TiW₂Si₆ in C222 by ML-r²SCAN => formation enthalpy -0.36 eV atom⁻¹